Provenance: each value below was estimated by a machine-learned model emulating the named method, and none was calculated or measured. Some random noise has been added.

We report the ML-predicted HSE06 complex binding energy (sum of the two neutral formation energies minus that of the neutral pair) for a single Ru atom replacing Si adjacent to the Sn-on-Si substitution in SiGe, ordered as zinc blende (the real alloy is random) as 0.3 eV.
Using ML-predicted r2SCAN, we find that the best-site segregation energy (interface minus semiconductor interior) for the In-on-Ge substitution at the interface of Ge(001) with an overlayer of PtIn2 (remark: an idealized interface) is -0.79 eV.
For the defect-pair binding energy of a defect pair in orthorhombic Si2N2O with the S_i defect next to the V_N defect (remark: all defects neutral), ML-predicted HSE06 yields 6.9 eV.
Within ML-predicted r2SCAN, the relaxed work of separation (impurity left on the energetically preferred surface) for the Pt(001)/Sr-ended orthorhombic perovskite-type SrHfO3(101) interface after the addition of 9.0e14 O atoms per square centimetre (remark: not checked against measurements) comes to 1.18 J/m².
Next is Mn substituting for Ge with Fe occupying one Si site as its nearest neighbour in SiGe (F-43m) (remark: all defects neutral), where ML-predicted HSE06 puts the pairwise binding energy at 1.5 eV.
For the Be_Ge substitutional defect where Sr5Ge3 meets Ge(110) (remark: an idealized interface), we find the ML-predicted r2SCAN dopant segregation energy (positive if the dopant prefers the semiconductor interior to every interface site) to be about -0.5 eV.
Turning to a pair of adjacent defects in wurtzite ZnO comprising the Ru interstitial and one Ta atom in an interstitial position, the ML-predicted HSE06 pairing energy (isolated neutral defects minus neutral pair, positive if bound) amounts to 2.15 eV.
According to ML-predicted r2SCAN+rVV10, the work of separation (relaxed, with the impurity staying on whichever surface gives the lower energy) for the Ru(0001)-on-HfO2(111) (baddeleyite structure) interface carrying 1/2 ML of O (remark: this method failed a lab check: a work of adhesion's change between two substrates) equals about 1.0 J/m2.
ML-predicted r2SCAN interfacial segregation energy (energy at the preferred interface site, taking the semiconductor interior as zero) for the Ti_i defect in the interfacial region of Hf3Si2/Si(111) (remark: an idealized interface): -1.60 eV.
With exchange and correlation described by ML-predicted HSE06, the neutral binding energy (referenced to the two isolated neutral defects, positive if pairing is favoured) for a single B interstitial adjacent to the F interstitial in zinc-blende ZnTe is 3.5 eV.
We report the ML-predicted HSE06 neutral-pair binding energy for the vanadium-on-B substitution directly beside a vacancy left by a missing As atom in zinc-blende BAs as about 4.0 eV.
Based on ML-predicted r2SCAN, the relaxed adhesion energy (work per area to split the interface, minimized over which surface keeps the impurity) for the interface between NiAl(110) and molybdenum disilicide-type MoSi2(001) containing S at a coverage of 0.20 ML (remark: not checked against measurements) is estimated at about 0.7 J/m².
Question: For the W(110)/rock salt-type TiN(001) interface with Zr at 8.4 atoms per nm² (remark: not checked against measurements), what is the relaxed work of separation (cost per unit area of detaching the film, with the impurity on the more favourable face) in ML-predicted r2SCAN? Answer: 2.10 J/m².
Using ML-predicted HSE06, we find that the binding energy (drop in energy from two distant neutral defects to one neutral pair) for Re on the Cu sublattice with F at an interstitial site as its nearest neighbour in Cu2O (Pn-3m) is 2.2 eV.
Modelling Ge (Fd-3m) with substitutional H on the Ge site sitting right next to a single Li interstitial with ML-predicted HSE06, one finds that the binding energy (neutral pair relative to its separate neutral parts, positive if bound) is 1.40 eV.
The ML-predicted r2SCAN value of the segregation energy (energy change on moving the dopant from inside the semiconductor to its most stable interface site) for the F interstitial sitting between the LaSi2 (ThSi2 type) film and the SiGe(001) surface (remark: an idealized interface) is -1.8 eV.
Going by ML-predicted HSE06, the pair binding energy (energy of the isolated neutral defects minus that of the neutral pair) for an interstitial Cr atom directly beside one Zn atom in place of a host Cu atom in Cu2O (Pn-3m) should be about 1.0 eV.
